# Approximate values from a learned model for possibly hypothetical materials (not first-principles results)

According to ML-r2SCAN+U, Na2TmF5 (I-43m) (at 300 K) has a lattice heat conductivity of 1.76 W m-1 K-1.
At the ML-r2SCAN meta-GGA level, Tl2RbBiBr6 (P21/c) shows a non-SOC r2SCAN band gap of 3.42 eV.
At the ML-r2SCAN meta-GGA level, Hf8Se3 (C2/m) shows a root mean square (RMS) electron velocity on the Fermi surface of 2.40 ×10⁵ m/s.
According to ML-r2SCAN meta-GGA, Ni12RhFe3 (P4/mmm) has a resistivity scaling figure of merit ρλ for the best axis of 8.1 ×10⁻¹⁶ Ω m².
At the ML-r2SCAN+rVV10 level, Ti2O3 (0001) (R-3c) deposited on Zn2V2O7 (110) (C2/m) shows a shortest nearest-neighbor distance across the interface of 1.86 Å.
At the ML-r2SCAN meta-GGA level, AcAg5Ga4 (P-1) shows a magnetization M of 0.000 μ_B/atom.
At the ML-HSE06 hybrid DFT level, Tb3ScS6 (Ia-3) (remark: 4f levels left out) shows an estimated minimum direct energy gap of 2.82 eV.
At the ML-r2SCAN meta-GGA level, Al2Ga2Fe9Co2Ni (F-43m) shows a θ_D of 443 K.
According to ML-HSE06 + SOC, the InP–In0.4375Ga0.5625As0.75Sb0.25 heterointerface, (001) orientation, at the in-plane lattice constant of InAs0.6875Sb0.3125 has an estimated E_g(second layer) of 0.155 eV.
According to ML-r2SCAN meta-GGA, Ca4VGe2 (P21/m) has a resistivity–mean free path product (ρλ) of 112 ×10⁻¹⁶ Ω m².
According to ML-r2SCAN+U, BaCaFe(PO4)2 (P-1) has a tensile modulus of 87 GPa.
According to ML-r2SCAN shifted to the HSE06 gap, Ca2SnO4 (I4/mmm) has an optical birefringence at 589 nm of 0.033.
At the ML-r2SCAN meta-GGA level, V3Ru3CuGe2 (P-62m) shows a width of the hyperbolic region of 0.000 eV.
According to ML-r2SCAN meta-GGA, RbRu2S3O3 (Fd-3m) has a bulk-to-shear modulus ratio of 2.34.
According to ML-r2SCAN meta-GGA, Zr4AlMnN2 (P-6m2) has a CIELAB lightness L* of 76.4.
According to ML-r2SCAN meta-GGA, Nb4Al2C (P42/nnm) has a stiffness matrix element C12 of 130 GPa.